Machine-learning estimates, not calculations

crystal	space group	case	theory	remark	result
c-boron nitride	-	nearest-neighbor Si_N–Zr_B pair	estimated HSE06 hybrid DFT	-	pair binding energy (Fermi energy at mid-gap, positive = bound) 1.1 eV
diamond cubic silicon	-	nearest-neighbor Li_Si–S_Si pair	ML-HSE06 hybrid DFT	shallow levels aren't counted	(0/-1) CTL above the VBM 1.06 eV
monoclinic zirconium oxide	-	Si_i migration, -2 charge state	surrogate r2SCAN meta-GGA	-	migration barrier 1.92 eV
HfZrO4	Pc	Ca on Hf's site next to a vacancy of Hf, an ordered alloy	ML-HSE06 hybrid DFT	-	pair binding energy (Fermi level at the host's own trapped hole's level, positive = bound) 1.38 eV
hexagonal gallium(III) nitride	-	nearest-neighbor Si_N–V_Ga pair	ML-HSE06 hybrid DFT	-	pair binding energy (Si_N^+1 + V_Ga^0 → (Si_N-V_Ga)^+1, positive = bound) 5.21 eV
WC-type tantalum mononitride	-	cadmium–vacancy pair moving on the tantalum sublattice	ML-predicted r2SCAN meta-GGA	-	migration barrier 3.3 eV
3C-silicon carbide	-	nearest-neighbor P_Si–S_C pair	surrogate HSE06 hybrid DFT	shallow levels aren't counted	(+2/+1) CTL below the CBM 0.64 eV
alpha-SnO	-	Re on Sn's site next to interstitial Cl	ML-estimated HSE06 hybrid DFT	-	pair binding energy (neutral defects, positive = bound) 1.18 eV
zinc-blende gallium(III) arsenide	#216	nearest-neighbor Te_As–Y_Ga pair	surrogate HSE06 hybrid DFT	-	pair binding energy (Te_As^+1 + Y_Ga^0 → (Te_As-Y_Ga)^+1, positive = bound) 0.05 eV
wurtzite beryllia	#186	nearest-neighbor Br_O–Fe_Be pair	estimated HSE06 hybrid DFT	-	pair binding energy (Fermi energy at mid-gap, positive = bound) 0.41 eV
zinc-blende aluminum arsenide	-	nearest-neighbor Sc_Al–Ta_Al pair	ML-predicted HSE06 hybrid DFT	-	pair binding energy (Sc_Al^0 + Ta_Al^0 → (Sc_Al-Ta_Al)^0, positive = bound) 0.14 eV
CuAu-I ordered InGaAs2	P-4m2	B on Ga's site next to F on As's site, an ordered alloy	ML-predicted HSE06 hybrid DFT	shallow levels aren't counted	(+2/0) CTL above the VBM 0.49 eV
hafnium dioxide (HfO2)	#29	nearest-neighbor N_O–Mn_i pair	ML-estimated HSE06 hybrid DFT	-	pair binding energy (N_O^0 + Mn_i^+3 → (N_O-Mn_i)^+3, positive = bound) 1.51 eV
diamond (carbon)	-	nearest-neighbor Mg_C–Cu_i pair	ML-HSE06 hybrid DFT	-	pair binding energy (Mg_C^-1 + Cu_i^+1 → (Mg_C-Cu_i)^0, positive = bound) 3.41 eV
α-quartz SiO2	P3221	Ga on Si's site next to I on O's site	ML-HSE06 hybrid DFT	-	pair binding energy (Fermi energy at the conduction band edge, positive = bound) 0.88 eV
GaP	F-43m	vanadium migration by the interstitial mechanism, zinc-blende, charge +3	estimated r2SCAN meta-GGA	-	migration barrier 1.48 eV
zinc-blende SiGe	F-43m	Sn on Si's site next to interstitial Ni, an ordered alloy	ML-predicted HSE06 hybrid DFT	-	pair binding energy (Fermi energy at the valence band edge, positive = bound) 0.03 eV
In2O3	Ia-3	Re migration by the interstitial mechanism, bixbyite, charge +3	ML-estimated r2SCAN meta-GGA	-	migration barrier 1.93 eV
ordered crystalline IGZO	-	Ar_i migration, neutral	ML-r2SCAN meta-GGA	-	migration barrier 1.03 eV
B1 magnesia	-	nearest-neighbor Be_Mg–C_O pair	surrogate HSE06 hybrid DFT	shallow levels aren't counted	(-1/-2) CTL above the VBM 4.3 eV
corundum (aluminium oxide)	-	nearest-neighbor Re_Al–Zr_Al pair	ML-HSE06 hybrid DFT	shallow levels aren't counted	(+2/+1) CTL above the VBM 3.91 eV
Ge	Fd-3m	Sb migration by the interstitial mechanism, diamond-cubic, charge +1	surrogate r2SCAN meta-GGA	-	migration barrier 0.98 eV
β-gallia	#12	nearest-neighbor Al_Ga–N_O pair	ML-estimated HSE06 hybrid DFT	-	pair binding energy (Al_Ga^0 + N_O^0 → (Al_Ga-N_O)^0, positive = bound) -0.21 eV
wurtzite ZnO	P63mc	Cl on O's site next to Mg on Zn's site	ML-predicted HSE06 hybrid DFT	-	pair binding energy (Fermi energy at mid-gap, positive = bound) -0.11 eV